Mn2Ac3NaO9 (#150) | ML-HSE06 | predicted bandgap energy 3.83 eV
Ca2OTe (#63) | ML-r2SCAN+rVV10 | average electron effective mass 0.47 m₀
Cu3VSe4 (I-42m) | ML-r²SCAN | shear modulus 23.2 GPa
(010) Ta2Ca2O7 surface (#12), from the bulk band edges | ML-r²SCAN | E_vac − E_VBM 6.28 eV
Bi2SrBaFr2 (#2) | ML-r2SCAN+rVV10 | shear modulus 6.4 GPa
film of L12 PaIr3(100) on monoclinic Y2SiO5(10-1) | ML-r2SCAN+rVV10 with HSE06 band edges (remark: this method failed a lab check) | E_c − E_F at the interface 2.46 eV
Sn2ScLiO6 (#148) | ML-PBE0 | high-frequency dielectric constant 3.47
B2Se3 (#2), Se_{i} diffusion, path: the easiest | ML-HSE06 on a learned potential's paths | migration energy barrier 0.52 eV